Estimated by a model fitted to DFT

Ta3B2(100) [P4/mbm] on GdVO4(110) [I41/amd] | ML-predicted r2SCAN+rVV10 (remark: this method failed a lab check: work of separation) | W_sep: 2.18 J/m^2
Ta6S(001) [C2/c] on NdNbO4(010) [C2/c] | ML-predicted r2SCAN+rVV10 (remark: this method failed a lab check: work of separation) | W_sep: 1.93 J/m^2
P63/mmc Lu(0001) on R-3m HgIn(10-14) | ML-predicted r2SCAN+rVV10 | W_sep: 2.42 J/m^2
Y6WO12(11-20) [R-3] on CrN(100) [Fm-3m] | ML-predicted r2SCAN+rVV10 | W_sep: 1.24 J/m^2